Machine-learning estimates, not calculations

crystal & theory & remark & work of separation [J/m^2] \\
\hline
CaZrO3(100) [Pnma]/CoAsS(010) [Pca21] interface & surrogate r²SCAN+rVV10 & - & 1.12 \\
Fe3Si(111) [Fm-3m]/Bi2GeTe4(0001) [R-3m] interface & surrogate r²SCAN+rVV10 & this method failed a lab check: work of separation & 1.48 \\
YSe(100) [Fm-3m]/CoAl2O4(100) [Fd-3m] interface & surrogate r²SCAN+rVV10 & this method failed a lab check: work of separation & 2.56 \\
Pd2Ge(10-10) [P-62m]/Co2MnSi(111) [Fm-3m] interface & surrogate r²SCAN+rVV10 & - & 3.9 \\
FePt(001) [P4/mmm]/BaTiO3(100) [Amm2] interface & surrogate r²SCAN+rVV10 & this method failed a lab check: work of separation & 3.35 \\
AlTi4N3(0001) [P63/mmc]/Hf2Ge(112) [I4/mcm] interface & surrogate r²SCAN+rVV10 & - & 3.89 \\
La(001) on OsO2(110) (rutile structure) & surrogate r²SCAN+rVV10 & this method has passed no lab check, and failed one on pairs that react & 4.59 \\
Pm-3m KZnF3(100) on Pnnm CaCl2(010) & surrogate r²SCAN+rVV10 & - & 0.83 \\
CaTi2O4(001) [Cmcm]/TiSe(10-10) [P63/mmc] interface & surrogate r²SCAN+rVV10 & - & 0.92 \\
Fd-3m Bi2Sn2O7(110) on Pca21 ZrO2(110) & surrogate r²SCAN+rVV10 & - & 1.65 \\
Fm-3m Co2MnGe(110) on I-42d CuGaSe2(101) & surrogate r²SCAN+rVV10 & this method failed a lab check: work of separation & 1.64 \\
P2/c InTaO4(010) on Pnma BaCl2(001) & surrogate r²SCAN+rVV10 & - & 0.67 \\